Output of a DFT surrogate for materials that may not exist

Calculations on RuCu2Al2 [I4/mmm] with ML-r²SCAN, from the Fermi surface yield a mean plasma frequency of 5.06 eV.

With ML-DFT-r2SCAN, we obtain for Cu2La8P3Si3 [P4/mmm, No. 123] a plasma frequency of 1.96 eV.

Calculations on HfZrPd4Zn2 [P4/mmm] with ML-DFT-r2SCAN yield a plasma frequency of 5.01 eV.

Calculations on Zr2PTe [P2/m] with ML-DFT-r2SCAN yield a plasma frequency of 3.38 eV.

Calculations on Bi5Sc6Te7 [P4/mmm, No. 123] with ML-r²SCAN+rVV10, from the Fermi surface yield a mean plasma frequency of 4.22 eV.

Calculations on Au3InMg4Sr2 [P-4m2, No. 115] with ML-DFT-r2SCAN yield a plasma frequency of 4.72 eV.

Calculations on Fe3Pt2C [P4132] with ML-DFT-r2SCAN yield a plasma frequency of 2.25 eV.

With ML-DFT-r2SCAN, we obtain for Sc2AsO2 [Pnma] a plasma frequency of 3.65 eV.

With ML-r²SCAN+rVV10, we obtain for Bi2Mg3 [R-3m, No. 166] a plasma frequency of 1.95 eV.

With ML-DFT-r2SCAN, we obtain for SiV4 [I4/m, No. 87] a plasma frequency of 3.46 eV.

With ML-DFT-r2SCAN, we obtain for Ca2Ge4Ni3Ru [P-4m2, No. 115] a plasma frequency of 4.03 eV.

Calculations on Sc3IrIn3Ge2 [P-62m] with ML-DFT-r2SCAN yield a plasma frequency of 2.65 eV.

With ML-DFT-r2SCAN, we obtain for Ba5Y15Al16 [Cm] a plasma frequency of 1.35 eV.

Calculations on AgAsSb2 [P4mm, No. 99] with ML-DFT-r2SCAN yield a plasma frequency of 6.52 eV.

Calculations on LiLa3NiSbPdRu [P31m] with ML-DFT-r2SCAN yield a plasma frequency of 2.41 eV.

Calculations on CuPt3Ta [C2/c, No. 15] with ML-DFT-r2SCAN yield a plasma frequency of 3.48 eV.

Calculations on MgNi2As2 [I4/mmm] with ML-DFT-r2SCAN yield a plasma frequency of 4.90 eV.

Calculations on Hf3MnN8Y3 [R-3m, No. 166] with ML-DFT-r2SCAN yield a plasma frequency of 3.12 eV.

With ML-DFT-r2SCAN, we obtain for Pd2ZnSr [Pmma] a plasma frequency of 4.35 eV.

With ML-r²SCAN, from the Fermi surface, we obtain for InLa2Pd [F-43m, No. 216] a mean plasma frequency of 3.61 eV.

With ML-DFT-r2SCAN, we obtain for NiP2 [Pbca, No. 61] a plasma frequency of 1.14 eV.

Calculations on B4Cr3F5V [C2/m, No. 12] with ML-r²SCAN+rVV10 yield a plasma frequency of 1.48 eV.

Calculations on Co2LuZn4 [I4/mmm, No. 139] with ML-r²SCAN, from the Fermi surface yield a mean plasma frequency of 3.50 eV.

Calculations on CoIn3Ni2Zn4 [Amm2, No. 38] with ML-DFT-r2SCAN yield a plasma frequency of 3.57 eV.